Output of a DFT surrogate for materials that may not exist.

ML-r2SCAN run on fcc Zn, dilute Sc solute finished: heat of solution from its element = -1.04 eV
ML-r2SCAN run on SrPt2Ag4 (P42/mnm, No. 136) finished: plasma frequency = 4.55 eV
ML-HSE06 run on TlCd3O(OH)4F3 (P1) finished: estimated band gap = 2.55 eV
ML-HSE06 run on glassy Si0.64Sr0.27Ta0.09O1.34N0.29 (remark: a learned potential made the glass) finished: estimated gap with tail states = 4.27 eV